Surrogate-model predictions

estimated r2SCAN+rVV10 gives Pm-3m YbIn(111) on Pm-3m YbPd(110) a work of separation W_sep of 2.1 J/m2.
estimated r2SCAN+rVV10 predicts that Mo₃Ga(110) [Pm-3n] deposited on Cr₂AlC(0001) [P6₃/mmc] has a work of separation W_sep of 5.1 J/m2.
estimated r2SCAN+rVV10 predicts that PdCu₃(110) [Pm-3m] deposited on CaCl₂(010) [Pnnm] (remark: this method failed a lab check: work of separation) has a work of separation W_sep of 0.7 J/m2.
estimated r2SCAN+rVV10 gives Fm-3m Cu(100) on I41/amd CaCrO4(110) (remark: this method failed a lab check: work of separation) a work of separation W_sep of 0.9 J/m2.
estimated r2SCAN+rVV10 gives NiSi(001) [Pnma] deposited on Co₂MnGa(110) [Fm-3m] a work of separation W_sep of 3.5 J/m2.
estimated r2SCAN+rVV10 predicts that Pd(110) [Fm-3m] deposited on TiSi₂(010) [Cmcm] has a work of separation W_sep of 4.4 J/m2.
estimated r2SCAN+rVV10 predicts that ZrW₂(111) [Fd-3m] deposited on Ag(100) [Fm-3m] has a work of separation W_sep of 3.2 J/m2.
estimated r2SCAN+rVV10 gives Ni₂Si(101) [Pnma] deposited on KLaS₂(0001) [R-3m] (remark: this method failed a lab check: work of separation) a work of separation W_sep of 0.5 J/m2.